1. Ba2NaGe2 in No. 71, neutral Ge monovacancy (V_Ge), μ_Ge at the Ge-rich limit: ML-DFT-r2SCAN E_form 1.6 eV
2. Rh2As in Fm-3m, neutral As vacancy, As-rich: ML-DFT-r2SCAN E_form 4.7 eV
3. Sc3S2Se in No. 164, neutral Se monovacancy (V_Se), μ_Se at the Se-rich limit: ML-r²SCAN+rVV10 E_form 3.7 eV
4. CsAlSi3P4 in P21/m, neutral P vacancy, P-rich: ML-DFT-r2SCAN E_form 3.0 eV
5. V3Ti3S in No. 227, neutral vanadium monovacancy (v_V), μ_V at the V-rich limit: ML-DFT-r2SCAN E_form 1.8 eV
6. In7LaSr2 in No. 115, neutral In monovacancy (V_In), μ_In at the In-rich limit: ML-r²SCAN+rVV10 E_form 0.7 eV
7. Ti30N31 in No. 156, neutral Ti monovacancy (V_Ti), μ_Ti at the Ti-rich limit: ML-DFT-r2SCAN E_form 1.7 eV
8. Bi6Gd4Se2S3O10 in No. 11, neutral O monovacancy (V_O), μ_O at the O-rich limit: ML-r²SCAN+rVV10 E_form 4.2 eV